Approximate values: calculated results with some random noise added.

Entry for the Cu_i–Mg_Si center in low quartz (O2Si) (remark: Mg_Si–Cu_i(0) can rearrange into a lower defect; Mg_Si–Cu_i can rearrange into a lower defect): approximate PBE0 (0/−) thermodynamic transition level above the valence band edge = 4.9 eV.
System: a solid solution of lanthanum in aluminum at a temperature of 400 K; functional: approximate r2SCAN; free energy change per solute atom on segregation from the bulk to grain boundaries: about -1.96 eV.
Modelling a L10 NbIr(110)/hexagonal Li3P(10-10) Schottky contact (remark: this method failed a lab check: a barrier's change between two metals on one substrate) with approximate r2SCAN+rVV10 with HSE06 band edges, one finds that the n-type SBH is -0.18 eV.
Approximate r2SCAN with HSE06 band edges | Si(111) covered by ZrRuSi (remark: this method failed its lab check) | p-type SBH | 0.8 eV
[approximate HSE06 with spin–orbit coupling] The electron Schottky barrier shift Δφ_Bn for the Sb-on-Si substitution with 6 Mo and 2 Si neighbours in the film of the a-Mo0.33Si0.67-on-Si contact (site 9, sample 2) is 0.19 eV.
This section concerns the H_i–N_O center in zircon-type HfO4Si, whose pair binding energy for N_O (q = -1) + H_i (q = +1) -> (N_O-H_i) (q = 0) (positive if bound) in approximate PBE0 is about 2.11 eV.
According to approximate r2SCAN+rVV10 with HSE06 band edges, the barrier height for electrons going from BiVO4 to LuNbO4 for the monoclinic LuNbO4(010)/orthorhombic BiVO4(010) heterointerface equals 1.14 eV.
If you need the pair binding energy for neutral defects (positive if bound) for the V_Sn–Y_Sn center in tetragonal OSn, approximate HSE06 gives about 1.29 eV.
